* ytterbium deposited on AlGaSb2(110): ML-r²SCAN interface energy -2.1 J/m²
* Rb2CaEuBi2 (P-4m2, no. 115), (112) surface plane: ML-r²SCAN surface energy 0.3 J/m2